This document contains no calculations or measurements, only machine-learned estimates of what each named method would give. Some random noise has been added.

Based on ML-r2SCAN, the best-site segregation energy for Be on a host lattice site at the interface between Lu3Si5 and Ge(001) (remark: an idealized interface) is estimated at about -1.3 eV.
Turning to the As3V complex in silicon after capturing an interstitial Zr atom, the ML-HSE06 capture energy (drop in energy on adding one neutral interstitial to the neutral cluster) amounts to 2.3 eV.
The work of adhesion (energy per area to part the interface into relaxed surfaces, leaving the impurity where the energy is lower) for Co(0001) on X2 oxyorthosilicate-type Y2SiO5(-111) with P at 0.44 monolayer coverage between them (remark: not checked against measurements), according to ML-r2SCAN, is 0.6 J/m².
Applied to interstitial W held at a single BeV defect in Ge, ML-HSE06 gives the incremental binding energy (separate cluster and interstitial minus the combined complex, all neutral) as 3.08 eV.
What does ML-r2SCAN give for the dopant segregation energy of an interface between LaC2 and Si(001) containing a single Cl interstitial (remark: an idealized interface)? about -5.5 eV.
The defect-pair binding energy obtained with ML-HSE06 for the nearest-neighbour configuration of the H_i defect and interstitial Zn in Ge (Fd-3m) (remark: all defects neutral) is 1.26 eV.
For Zr at an interstitial site at the Hf5Ge3/Si(111) interface (remark: an idealized interface), the ML-r2SCAN dopant segregation energy (positive if the dopant prefers the semiconductor interior to every interface site) is -3.6 eV.
For one As atom in place of a host Ge atom at an interface site in the Tl/Ge(001) stack (remark: an idealized interface), we find the ML-r2SCAN segregation energy (best interface site versus semiconductor bulk, negative values favour pile-up) to be -1.0 eV.
The ML-HSE06 number for the association energy (energy released on pairing, with all species neutral) of one Bi atom in place of a host Se atom directly beside the Cu_i defect in ZnSe is about 2.06 eV.
The ML-r2SCAN+rVV10 result for the relaxed interfacial work of separation of Nb(110) deposited over 4.2e14 atoms/cm² of S on TiO2-ended cubic perovskite-type BaTiO3(001) (remark: this method failed a lab check: a work of adhesion's change between two substrates) is 0.6 J/m2.
The binding energy (energy released when two neutral defects form a neutral pair) for Zn at an interstitial site as a nearest neighbour of substitutional Re on the Zr site in ZrSiO4, according to ML-HSE06, is 4.3 eV.
Entry for the Ba(110)/N-ended Ti3AlN(001) (antiperovskite structure) junction incorporating 7.4e14 C atoms per square centimetre (remark: this method has passed no lab check, and failed one on pairs that react): ML-r2SCAN+rVV10 work of separation (relaxed, with the impurity staying on whichever surface gives the lower energy) = 1.91 J/m².
